Crystal  Symmetry  System  Functional  Remark  Result
Ag₃Al(0001) slab  P6₃/mmc  -  ML-r2SCAN meta-GGA  -  γ_surf 1.0 J/m^2
C₁₃H₉BF₂N₂O  Cc  -  ML-r²SCAN+rVV10  -  mh 6 mₑ
Br in the Cu matrix (T = 700 K)  -  -  ML-r2SCAN meta-GGA  -  GB segregation free energy -1.1 eV
junction between NaTaO₃ and SrHf₀.₂₅Ti₀.₇₅O₃ grown on LaGaO₃(001)  -  -  an ML model of a dielectric-dependent hybrid+SOC  this method failed a lab check  conduction band step from the first layer to the second layer -0.3 eV
Hf₁₅Mn₅Al₉Au₃  R3  -  ML-r2SCAN meta-GGA  -  plasma frequency 1.5 eV
LiCaB₉  P4/mmm  V_Li, in the growth environment that most promotes this defect  ML-r²SCAN with HSE06 band edges  further charges may be stable  defect formation energy with EF halfway between the VBM and CBM 0.3 eV
junction between In₀.₈₁₂₅Ga₀.₁₈₇₅As₀.₆₂₅Sb₀.₃₇₅ and In₀.₁₂₅Al₀.₈₇₅Sb grown on GaSb(001)  -  -  ML-HSE06+SOC  this method failed a lab check  valence band step from the second layer to the first layer 0.0 eV
Cr(110) on ScPO4(100) (zircon structure)  -  -  ML-r²SCAN+rVV10 with HSE06 band edges  -  n-type Schottky barrier height 2.0 eV
LaPd2Bi2  P21/m  (100) surface  ML-GGA-PBEsol  -  γ_surf 0.7 J/m^2
K₂ScAlCl₆  R3̄  -  ML-r²SCAN+rVV10  -  mh 1.5 mₑ
AuCu₃ contact to β-Ga₂O₃(001)  -  -  ML-r²SCAN with HSE06 band edges  this method failed a lab check  n-type Schottky barrier height 1.3 eV
C2AS  P6₃cm  -  ML-r2SCAN meta-GGA  -  incompressibility 125 GPa
Ca₂CuO₂Br₂ bilayer  -  -  ML-r²SCAN+rVV10  this method failed a lab check  reversible work of separation per unit interface area 0.27 J/m^2
MgGeSe₃ bilayer  -  -  ML-r²SCAN+rVV10  this method failed a lab check  reversible work of separation per unit interface area 0.24 J/m^2
Ba₂In₂O₅(100) (Ima2) on a PbZrO₃(100) (Pbam) substrate  -  -  ML-r²SCAN+rVV10 with HSE06 band edges  -  valence band step from the substrate to the film 0.3 eV
K₃OBr  Pm3̄m  -  ML-r2SCAN meta-GGA  -  modulus of rigidity 14 GPa